Compound, Symmetry, System, Functional, Remark, Result
AgAlBi2, "Fm-3m, no. 225", -, ML-r2SCAN, -, intrinsic resistivity at 300 K 23.7 micro-ohm cm
Cu2O2Sr, "I4_1/amd, no. 141", yttrium-on-copper substitution (Y_Cu), ML-r2SCAN with HSE06 band edges, further charges may be stable, trap level Et − Ev (1+/0) 2.38 eV
amorphous Al/Mg-doped HfO2 (9 cation % Al and 8 cation % Mg), -, -, ML-r2SCAN with HSE06's shift, a learned potential made the glass; this method failed a lab check, predicted Tauc band gap 5.55 eV
N11SSc10Ti7 (10-1), "C2/m, no. 12", -, ML-r2SCAN, -, surface formation energy 1.50 J m-2
GeHfV (103), "I4/mmm, no. 139", -, ML-r2SCAN, -, surface formation energy 2.22 J m-2
Ta4O5, P42/nmc, "neutral O vacancy, O-rich", ML-r2SCAN, -, formation enthalpy 5.19 eV
C17H16ClCuN3O2, "P2_1, no. 4", -, ML-HSE06, -, predicted electronic band gap 3.20 eV
"amorphous gallium-tellurium-selenium (21 at.% Ga, 21 at.% Te and 58 at.% Se)", -, -, ML-r2SCAN+D3, a learned potential made the glass, predicted bandgap without tail states 1.14 eV
Tl(0001) on NaCl(001) (rock salt structure), -, -, ML-r2SCAN+rVV10 with HSE06 band edges, -, ΦBn 2.48 eV
CuTe2F, P21/c, -, ML-r2SCAN, -, predicted electronic band gap 0.37 eV
IrLiO8Ru7S16, "Immm, no. 71", -, ML-r2SCAN, -, αV/3 at 300 K 6.3 10⁻⁶/K
Co7Dy2Mn3, "R3m, no. 160", -, ML-r2SCAN, 4f levels left out, predicted electronic band gap 0.00 eV
InAs0.0625P0.9375/Hg0.375Zn0.625Se heterojunction grown on InP(001), -, -, ML-HSE06 + SOC, this method failed a lab check, conduction band offset Ec(Hg0.375Zn0.625Se) − Ec(InAs0.0625P0.9375) -0.36 eV
Ge12H7NO3, I4/m, -, ML-HSE06, -, predicted electronic band gap 1.74 eV
AlN35Ta14Ti14, "P-3, no. 147", -, ML-r2SCAN, -, B0 277 GPa
F5NiRb3, "P4/mmm, no. 123", -, ML-r2SCAN, -, B0 39.8 GPa